Within ML-r2SCAN, Ga₂RhAu₃ [R3̄m] is found to have a longitudinal elastic wave velocity (vl) of 3.68 km/s.
Tl₃InF₆ [Fm3̄m] was studied in ML-r2SCAN, where its longitudinal elastic wave velocity (vl) equals 2.78 km/s.
Within ML-r2SCAN, LaEr5Al4 [P4/mmm] is found to have a longitudinal elastic wave velocity (vl) of 3.79 km/s.
Ba2MgBiTe5 [Cmc21] was studied in ML-r2SCAN+rVV10, where its longitudinal elastic wave velocity (vl) equals 2.94 km/s.